Estimates, from a fitted model

Columns: ML-estimated static dielectric constant; ML-estimated band gap [eV]; ML-estimated formation enthalpy per atom [eV/atom]
Mo2NaO8Sc, 10 3.91 -2.47
Ru0.95Ir0.05AsS, 24 1.09 -0.56
HoCdO3, 15 3.51 -2.62
CoO7Pd2Si2, 6.5 2.31 -1.99
Cs2F3Li, 9 9.73 -2.97
Ba2ErNbO6, 38 3.79 -3.44
Tb0.4Er0.6VO4, 11 3.56 -3.17
F7OPTi, 5.3 4.97 -3.07
Ba3Ir2MnS9, 15 0.68 -1.29
SiTiO4, 12 4.21 -3.20
Bi2MgO4, 21 2.84 -1.73
Ca0.1Ba1.9DyNbCe0.018O6.04 (space group #87), 40 3.79 -3.42
AgCO, 8 2.61 -0.33
Ba3O9V2Zn, 18 3.17 -2.89
Cl1.8I0.2O7, 4.8 4.96 -0.09
BaN2SeW, 19 1.49 -1.04
LaNaO6Zr2 (space group #161), 37 5.23 -3.54
Ge0.05Sn0.95Se2, 17 1.20 -0.41
ClEuS, 11 2.05 -2.35
Ni3O6S, 7.1 3.96 -1.41
Ba0.91Sr0.09MnO3, 34 2.36 -2.59
CeMnO3, 20 1.26 -2.99
NiO6P2, 6.0 5.00 -2.20
As2O2Se3Sr2 (space group #14), 20 2.03 -1.59